# Neural-network predictions for known or invented materials (not first-principles results)

Task: estimate the ML-r2SCAN+U result for K14Cu12O13 (Pm-3m).
Answer: shear modulus 13 GPa

Task: estimate the ML-DFT (r2SCAN) result for Fe1 Rh2 Sc3 (P4/mmm).
Answer: shear modulus 56 GPa

Q: What does ML-DFT-PBEsol give for Ge1 Hf2 (P-3m1)?
A: The shear modulus is 70 GPa.

Q: What does ML-r2SCAN+U give for Na2 O7 V3 (P-1)?
A: The shear modulus is 37 GPa.

Q: What does ML-DFT (r2SCAN) give for Ca2 Li6 Mg4 O21 Re6 (P1)?
A: The shear modulus is 77 GPa.

Q: What does ML-DFT (r2SCAN) give for Au9 Ga1 Ge1 Pt9 Zr4 (P4/mmm)?
A: The shear modulus is 45 GPa.

Task: estimate the ML-r2SCAN+rVV10 result for I1 Pr2 Ru2 (P6₃/mmc).
Answer: shear modulus 27 GPa

Q: What does ML-DFT (r2SCAN) give for Ge1 Ni3 Y4 (Pm)?
A: The shear modulus is 28 GPa.

Q: What does ML-DFT (r2SCAN) give for Al4 Au3 La2 Zn1 (P-4m2)?
A: The shear modulus is 44 GPa.

Q: What does ML-DFT (r2SCAN) give for Eu2 Ni5 W8 (P4₂/mnm)?
A: The shear modulus is 82 GPa.

Q: What does ML-DFT (r2SCAN) give for Lu2RuB6 (Pbam)?
A: The shear modulus is 206 GPa.

Task: estimate the ML-r2SCAN+rVV10 result for CrSn3Te16Ir4 (R-3m).
Answer: shear modulus 26 GPa